{"formula": "film of CoRh on ZrO₂", "xc": "ML-DFT (r2SCAN)", "remark": "a learned potential made the glass; this method failed a lab check", "effective gate work function φm,eff [eV]": 4.7}
{"formula": "Hf3Ti on amorphous ZrO2 with 2 O/nm² between them", "xc": "ML-DFT (r2SCAN)", "remark": "a learned potential made the glass; this method failed a lab check", "effective gate work function φm,eff [eV]": 3.6}
{"formula": "crystalline NbAlN2 on amorphous HfSiO4", "xc": "ML-DFT (r2SCAN)", "remark": "a learned potential made the glass; this method failed a lab check", "effective gate work function φm,eff [eV]": 4.3}
{"formula": "Cr3Pt on amorphous SiO2", "xc": "ML-DFT (r2SCAN)", "remark": "a learned potential made the glass; this method failed a lab check", "effective gate work function φm,eff [eV]": 4.3}
{"formula": "film of Sr₃Nb on Al₂O₃, interfacial oxygen 7 nm⁻²", "xc": "ML-DFT (r2SCAN)", "remark": "a learned potential made the glass; this method failed a lab check", "effective gate work function φm,eff [eV]": 3.1}
{"formula": "film of Be₃Sr on HfSiO₄", "xc": "ML-DFT (r2SCAN)", "remark": "a learned potential made the glass; this method failed a lab check", "effective gate work function φm,eff [eV]": 3.6}
{"formula": "film of largely disordered Zr₃Pt on HfO₂", "xc": "ML-DFT (r2SCAN)", "remark": "a learned potential made the glass; this method failed a lab check", "effective gate work function φm,eff [eV]": 3.6}
{"formula": "film of crystalline V₃TaN₄ on HfO₂", "xc": "ML-DFT (r2SCAN)", "remark": "a learned potential made the glass; this method failed a lab check", "effective gate work function φm,eff [eV]": 3.8}